* Ho3B5O12 [#53], Be incorporated on the B sublattice (Be_B), in the growth limit that most favours this defect: ML-r2SCAN with HSE06 band edges (remark: further charges may be stable) formation energy ΔE_f with the Fermi level at the center of the bandgap -0.8 eV
* Ag2CaGeSe4 [#23], interstitial H atom (H_i): an ML model of the study of a defect (r2SCAN+rVV10, against HSE06's band edges) (remark: further charges may be stable) defect formation energy at mid-gap under the most favorable growth conditions 0.9 eV
* ordered CdS0.25Se0.75 [#25], Cs incorporated on the Cd sublattice (Cs_Cd): an ML model of the study of a defect (r2SCAN+rVV10, against HSE06's band edges, with one trapped carrier's self-interaction removed) (remark: further charges may be stable) defect formation energy at mid-gap under the most favorable growth conditions 2.2 eV
* GaScCa2O5 [#46], antisite Ca on the Sc sublattice (Ca_Sc), in the growth limit that most favours this defect: ML-r2SCAN with HSE06 band edges (remark: further charges may be stable) formation energy ΔE_f with the Fermi level at the center of the bandgap 0.6 eV
* GeAsS3F [C2/m], As on F's site, in the growth that favours it most: ML-r2SCAN with HSE06 band edges (remark: further charges may be stable) formation energy ΔE_f with the Fermi level at the center of the bandgap 1.4 eV
* SrSO4 (strontium sulphate) [#62], interstitial Cu atom (Cu_i), in the growth limit that most favours this defect: ML-r2SCAN with HSE06 band edges (remark: further charges may be stable) formation energy ΔE_f with the Fermi level at the center of the bandgap 2.9 eV
* YNa2KSi6O15 [#74], Al incorporated on the Si sublattice (Al_Si), in the growth limit that most favours this defect: ML-r2SCAN with HSE06 band edges (remark: further charges may be stable) formation energy ΔE_f with the Fermi level at the center of the bandgap 0.5 eV
* fresnoite (TiBa2Si2O8), P incorporated on the Si sublattice (P_Si), in the growth limit that most favours this defect: ML-r2SCAN with HSE06 band edges (remark: further charges may be stable) formation energy ΔE_f with the Fermi level at the center of the bandgap -0.6 eV
* PuTlSe4 [#125], O incorporated on the Se sublattice (O_Se), in the growth limit that most favours this defect: ML-r2SCAN with HSE06 band edges (remark: further charges may be stable) formation energy ΔE_f with the Fermi level at the center of the bandgap 1.3 eV
* GaN (gallium mononitride) [#216], Zn incorporated on the Ga sublattice (Zn_Ga), in the growth limit that most favours this defect: ML-r2SCAN with HSE06 band edges (remark: further charges may be stable) formation energy ΔE_f with the Fermi level at the center of the bandgap 1.7 eV
* ZnLi2SiSe4 [#82], Se vacancy (V_Se), in the growth limit that most favours this defect: ML-r2SCAN with HSE06 band edges (remark: further charges may be stable) formation energy ΔE_f with the Fermi level at the center of the bandgap 2.2 eV
* AgLa3SiSe7 [#173], Gd incorporated on the La sublattice (Gd_La), in the growth limit that most favours this defect: ML-r2SCAN with HSE06 band edges (remark: further charges may be stable) formation energy ΔE_f with the Fermi level at the center of the bandgap -0.1 eV
* alumotantite (aluminum orthotantalate), N incorporated on the O sublattice (N_O): an ML model of the study of a defect (r2SCAN, against HSE06's band edges, with one trapped carrier's self-interaction removed) (remark: further charges may be stable) defect formation energy at mid-gap under the most favorable growth conditions 2.0 eV
* Ru3GeO8 [#121], interstitial Ge (Ge_i), in the growth limit that most favours this defect: ML-r2SCAN with HSE06 band edges (remark: further charges may be stable) formation energy ΔE_f with the Fermi level at the center of the bandgap 3.5 eV
* Sb2SiSe5 [#8], Sb vacancy (V_Sb), in the growth limit that most favours this defect: ML-r2SCAN+rVV10 with HSE06 band edges (remark: further charges may be stable) formation energy ΔE_f with the Fermi level at the center of the bandgap 0.2 eV
* ZrI2 [P21/m], Te on I's site, in the growth that favours it most: ML-r2SCAN+rVV10 with HSE06 band edges (remark: further charges may be stable) formation energy ΔE_f with the Fermi level at the center of the bandgap 0.4 eV